| formula | symmetry | case | method | remark | result |
|---|---|---|---|---|---|
| orthorhombic NiTa$_4$P | #66 | - | ML-r2SCAN+rVV10 | without LO-TO splitting | highest zone-center phonon 398 cm⁻¹ |
| BaSn$_{0.5}$Ge$_{0.5}$O$_3$/lanthanum scandate on KTaO$_3$(001) | - | - | an ML model of a dielectric-dependent hybrid + spin-orbit coupling | this method failed a lab check | hole barrier from the first layer into the second -0.28 eV |
| amorphous Fe67Zr17Si16 oxide | - | - | ML-r2SCAN with HSE06's shift | a learned potential made the glass; this method failed a lab check | predicted Tauc gap 4.15 eV |
| Ag4LaCr3O12 | C2/m | - | ML-r²SCAN | - | bulk modulus 71 GPa |
| bilayer CuSBr | - | - | ML-r2SCAN+rVV10 | this method failed a lab check | work of separation 0.298 J/m² |
| Sr4Mg3GeF16 | P1 | - | ML-r²SCAN | - | bulk modulus 69 GPa |
| YMnGe | Pnma | (010) surface | an ML model of the study of adsorption in HSE06 (starting from r2SCAN+rVV10's structures) | - | adsorption energy of S by HSE06 -3.16 eV |
| DyBaAs | I4/m | - | ML-HSE | 4f levels left out | predicted band gap 0.00 eV |